Formula  Symmetry  System  Theory  Result
Mg (magnesium)  I4/mmm  single platinum impurity atom  ML-DFT (r2SCAN)  heat of solution from its element -1.84 eV
Al2CrIn3S8O  C2/c  temperature: 300  ML-DFT (r2SCAN)  mean lattice thermal conductivity with one isotope of each element at 300 K by the Boltzmann equation in r2SCAN 3.8 W/(m K)